Surrogate-model predictions

At the surrogate HSE06 level, a silicon–nickel defect pair (Si_Hf–Ni_i) in monoclinic HfO2 in P21/c, no. 14 (remark: shallow levels aren't counted) shows a transition level below conduction band (+2/+1) of 3.41 eV.